Estimates, from a fitted model

Columns: ML-estimated c-axis length [Angstrom]; ML-estimated bulk modulus B [GPa]; ML-estimated elastic modulus [GPa]
Pr2NiGa12 (P4/nbm): 13.26 79 100
Ge1 Li1 Tm1 (No. 187): 4.927 66 120
LiFeSi4 (I4/mcm): 7.48 113 200
Al2 Au4 Rb1 (No. 140): 9.34 70 64
Pr2SbO2 (I4/mmm): 14.61 73 80
As1 Ba1 H1 Zn1 (No. 129): 7.57 44.7 76
C3 Cl4 In4 Y3 (No. 139): 24.38 52 66
CsAs4H13 (I-4): 7.10 6.6 12
BaLiSeF (P4/nmm): 9.60 45.2 66
Mg2GeIr5B2 (P4/mbm): 2.950 242 270
BaTeAs (P63/mmc): 11.44 32.7 50
Ru0.61Rh0.39 (No. 194): 6.03 286 400
Na0.4Cs1.6CdSe2O6 (No. 166): 18.00 37.1 48
Cu1 Nd1 O1 Se1 (No. 129): 8.71 88 90
YCo4.48Mn0.52 (P6/mmm): 5.93 128 140
Cr5SiB2 (I4/mcm): 13.12 218 380